Neural-network predictions for possibly hypothetical materials (not simulated directly).

ML-r2SCAN+rVV10 run on (111)-oriented CaSr5Te6 surface (C2/m, No. 12), from the bulk band edges finished: ionization potential = 4.70 eV
ML-DFT-HSE06 run on HgTe2O5 (I4mm), (112) surface, from the bulk band edges finished: ionization potential = 6.86 eV
ML-DFT-r2SCAN run on Zr6Ga2SnO15 (Cmcm), (041) surface, from the bulk band edges finished: ionization potential = 5.19 eV
ML-DFT-r2SCAN run on (001)-oriented Cs6Ru2O7 surface (P21/c, No. 14), from the bulk band edges finished: ionization potential = 2.04 eV
ML-r2SCAN+rVV10 run on Y3InSe6 (Cmc21), (010) surface, from the bulk band edges finished: ionization potential = 6.64 eV
ML-DFT-r2SCAN run on (101)-oriented ZrOTe surface (P4/nmm, No. 129), from the bulk band edges finished: ionization potential = 4.98 eV
ML-r2SCAN+U+rVV10 run on (100)-oriented CrTiBr6 surface (C2/c, No. 15), from the bulk band edges finished: ionization potential = 6.47 eV
ML-DFT-HSE06 run on (100)-oriented CuGeSiO5 surface (P21/m, No. 11), from the bulk band edges finished: ionization potential = 8.76 eV
ML-DFT-HSE06 run on (010)-oriented CaF3 surface (C2/c, No. 15), from the bulk band edges finished: ionization potential = 10.13 eV
ML-DFT-r2SCAN run on Na2HfSi2O7 (P-1), (010) surface, from the bulk band edges finished: ionization potential = 6.13 eV
ML-DFT-r2SCAN run on (01-12)-oriented ordered AgIn0.5Ga0.5O2 surface (P-3m1, No. 164), from the bulk band edges finished: ionization potential = 5.51 eV
ML-r2SCAN+rVV10 run on (110)-oriented BaBi2Te4 surface (Cmcm, No. 63), from the bulk band edges finished: ionization potential = 5.07 eV